Machine-learning estimates, not calculations

Q: What does ML-estimated HSE06 give for the Cl_Si–Zn_Si center in 4H-silicon carbide (remark: shallow levels aren't counted)?
A: The trap level E_t − E_v (0/+1) is 1.45 eV.

Q: What does surrogate HSE06 give for the Sn_Hf–V_O center in o-hafnia (space group Pca2_1) (remark: shallow levels aren't counted)?
A: The trap level E_t − E_v (0/+2) is 3.29 eV.